Estimates for ideal, clean interfaces

rhombohedral Ni3Se2 (10-11)/cubic SrF2 (110) interface; ML-r²SCAN+rVV10 (remark: this method failed a lab check: work of separation); interfacial work of separation 0.4 J m⁻²
WSi2 (101) (molybdenum disilicide type)/Cr (110) interface; ML-r²SCAN+rVV10 (remark: this method has passed no lab check, and failed one on pairs that react); interfacial work of separation 4.06 J m⁻²
Fm-3m Ni(110) on Imm2 Cu2GeTe3(010); ML-r²SCAN+rVV10; interfacial work of separation 2.4 J m⁻²
tetragonal Tb2O2Te (103)/monoclinic BaTi2O5 (10-1) interface; ML-r²SCAN+rVV10; interfacial work of separation 1.57 J m⁻²
cubic NaCl (100)/tetragonal Zn3P2 (001) interface; ML-r²SCAN+rVV10; interfacial work of separation 0.45 J m⁻²
monoclinic Pt3Si (10-1)/cubic Ir (110) interface; ML-r²SCAN+rVV10; interfacial work of separation 4.5 J m⁻²
SrSnO3 (001) (orthorhombic perovskite type)/Sc (0001) interface; ML-r²SCAN+rVV10 (remark: this method failed a lab check: a work of adhesion's change between two substrates); interfacial work of separation 5.17 J m⁻²
orthorhombic Sr2Nb2O7 (010)/PbFCl-type NdSF (001) interface; ML-r²SCAN+rVV10; interfacial work of separation 0.7 J m⁻²
rhombohedral Bi2Se3 (0001)/trigonal BaMg2Sb2 (0001) interface; ML-r²SCAN+rVV10; interfacial work of separation 0.41 J m⁻²
orthorhombic SrNbO3 (100)/hexagonal Ti2AlC (0001) interface; ML-r²SCAN+rVV10; interfacial work of separation 2.88 J m⁻²
cubic BeS (110)/rhombohedral MgCN2 (01-12) interface; ML-r²SCAN+rVV10; interfacial work of separation 0.37 J m⁻²
cubic PbS (111)/rhombohedral TlBiS2 (10-11) interface; ML-r²SCAN+rVV10; interfacial work of separation 0.46 J m⁻²
R-3m PtTe(0001) on Pnma Cr3C(001); ML-r²SCAN+rVV10; interfacial work of separation 2.52 J m⁻²
hexagonal Sr (10-11)/cubic ScAl3 (100) interface; ML-r²SCAN+rVV10; interfacial work of separation 1.66 J m⁻²
Fd-3m YRh2(100) on Pm-3m SrHg(100); ML-r²SCAN+rVV10; interfacial work of separation 2.28 J m⁻²
tetragonal Mn2Au (001)/hexagonal Ni3N (0001) interface; ML-r²SCAN+rVV10; interfacial work of separation 4.18 J m⁻²
tetragonal CuBSe2 (110)/brownmillerite Ba2In2O5 (100) interface; ML-r²SCAN+rVV10; interfacial work of separation 1.63 J m⁻²
I-42d CaGeN2(110) on Pnnm CaCl2(010); ML-r²SCAN+rVV10; interfacial work of separation 0.5 J m⁻²
orthorhombic YBO3 (100)/cubic LuNiSb (110) interface; ML-r²SCAN+rVV10; interfacial work of separation 2.05 J m⁻²
hexagonal TaSi2 (10-10)/fcc Co (111) interface; ML-r²SCAN+rVV10; interfacial work of separation 4.07 J m⁻²
TiO2-terminated SrTiO3 (001) (cubic perovskite type)/Sr (111) interface; ML-r²SCAN+rVV10 (remark: this method failed a lab check: a work of adhesion's change between two substrates); interfacial work of separation 2.09 J m⁻²
Al2O3 (100) (β-gallia structure)/W (110) interface; ML-r²SCAN+rVV10 (remark: this method failed a lab check: a work of adhesion's change between two substrates); interfacial work of separation 0.78 J m⁻²
L12 HfIr3 (100)/chalcopyrite-type CuPN2 (101) interface; ML-r²SCAN+rVV10 (remark: this method failed a lab check: work of separation); interfacial work of separation 3.58 J m⁻²
Im-3m Fe(111) on P63mc CdS(10-10); ML-r²SCAN+rVV10 (remark: this method failed a lab check: work of separation); interfacial work of separation 1.7 J m⁻²
orthorhombic NiGe (101)/cubic ScPt (110) interface; ML-r²SCAN+rVV10; interfacial work of separation 2.66 J m⁻²
BN (110) (zinc blende structure)/Fe (110) interface; ML-r²SCAN+rVV10 (remark: this method failed its lab check); interfacial work of separation 2.52 J m⁻²
orthorhombic Ru2Si (010)/cubic PdCu3 (110) interface; ML-r²SCAN+rVV10; interfacial work of separation 3.53 J m⁻²
tetragonal BaTiO3 (110)/cubic CsCl (110) interface; ML-r²SCAN+rVV10; interfacial work of separation 0.76 J m⁻²
B27-TiB (001)/cubic AcH2 (110) interface; ML-r²SCAN+rVV10; interfacial work of separation 1.72 J m⁻²
P213 RhSi(110) on Fm-3m Li2S(110); ML-r²SCAN+rVV10 (remark: this method failed a lab check: work of separation); interfacial work of separation 0.8 J m⁻²
NaTl-type LiGa (110)/orthorhombic Ta3N5 (001) interface; ML-r²SCAN+rVV10 (remark: this method failed a lab check: work of separation); interfacial work of separation 1.86 J m⁻²
cubic Rb2O (111)/InSe (0001) (P-6m2) interface; ML-r²SCAN+rVV10; interfacial work of separation 0.32 J m⁻²